Approximate values: calculated results with some random noise added.

Approximate r2SCAN+rVV10 with HSE06 band edges hole barrier from the lower sheet into the upper for Sb2Te3 on SbI3 (remark: this method failed a lab check: barrier for holes): about -0.80 eV.
Property: hole barrier from the lower sheet into the upper; system: WS2 on ZrNI (remark: this method failed a lab check: barrier for holes); approximate r2SCAN+rVV10 with HSE06 band edges value: 0.76 eV.
For PtO2 on WSi2N4 (remark: this method failed a lab check: barrier for holes), approximate r2SCAN+rVV10 with HSE06 band edges gives the hole barrier from the lower sheet into the upper as about 2.85 eV.
As for an InSe/GeBi2Te4 van der Waals heterostructure (remark: this method failed a lab check: barrier for holes), the hole barrier from the lower sheet into the upper with approximate r2SCAN+rVV10 with HSE06 band edges comes out at about 1.3 eV.
Checked the approximate r2SCAN+rVV10 with HSE06 band edges hole barrier from the lower sheet into the upper for WTe2 on SnS (remark: this method failed a lab check: barrier for holes) and got 0.00 eV.
For MoTeS on MoSSe (remark: this method failed a lab check: barrier for holes), we find the approximate r2SCAN+rVV10 with HSE06 band edges hole barrier from the lower sheet into the upper to be 0.62 eV.
The short answer is that the approximate r2SCAN+rVV10 with HSE06 band edges hole barrier from the lower sheet into the upper for a Mo0.25W0.75S2/SiH van der Waals heterostructure (remark: this method failed a lab check: barrier for holes) is 0.3 eV.
Applied to a MoSeTe/Mo0.5W0.5Te2 van der Waals heterostructure (remark: this method failed a lab check: barrier for holes), approximate r2SCAN+rVV10 with HSE06 band edges gives the hole barrier from the lower sheet into the upper as about -0.01 eV.
Approximate r2SCAN+rVV10 with HSE06 band edges predicts the hole barrier from the lower sheet into the upper for a LaOCl/ZrSe2 van der Waals heterostructure (remark: this method failed a lab check: barrier for holes) to be 2.0 eV.
The hole barrier from the lower sheet into the upper obtained with approximate r2SCAN+rVV10 with HSE06 band edges for a SnO/BiTeCl van der Waals heterostructure (remark: this method failed a lab check: barrier for holes) is -1.39 eV.
Within approximate r2SCAN+rVV10 with HSE06 band edges, the hole barrier from the lower sheet into the upper for a ZrSeS/PtSeS van der Waals heterostructure (remark: this method failed a lab check: barrier for holes) comes to -0.9 eV.
When a PtSeS/WSSe van der Waals heterostructure (remark: this method failed a lab check: barrier for holes) is treated with approximate r2SCAN+rVV10 with HSE06 band edges, the hole barrier from the lower sheet into the upper is about 1.80 eV.
Evaluating the hole barrier from the lower sheet into the upper for a HfSSe/MoSe2 van der Waals heterostructure (remark: this method failed a lab check: barrier for holes) with approximate r2SCAN+rVV10 with HSE06 band edges gives 0.2 eV.
Approximate r2SCAN+rVV10 with HSE06 band edges hole barrier from the lower sheet into the upper for a CH/MoSi2N4 van der Waals heterostructure (remark: this method failed a lab check: barrier for holes): -0.64 eV.
As for a MoSe2/GeBi2Te4 van der Waals heterostructure (remark: this method failed a lab check: barrier for holes), the hole barrier from the lower sheet into the upper with approximate r2SCAN+rVV10 with HSE06 band edges comes out at 0.48 eV.
In approximate r2SCAN+rVV10 with HSE06 band edges, the hole barrier from the lower sheet into the upper associated with a BiOBr/In2Se3-tet van der Waals heterostructure (remark: this method failed a lab check: barrier for holes) is 2.8 eV.
For a PtTe2/Mo0.25W0.75Te2 van der Waals heterostructure (remark: this method failed a lab check: barrier for holes), approximate r2SCAN+rVV10 with HSE06 band edges gives the hole barrier from the lower sheet into the upper as -0.40 eV.
Note that the approximate r2SCAN+rVV10 with HSE06 band edges hole barrier from the lower sheet into the upper for ZrSeS on Bi2Te3 (remark: this method failed a lab check: barrier for holes) is 1.09 eV.
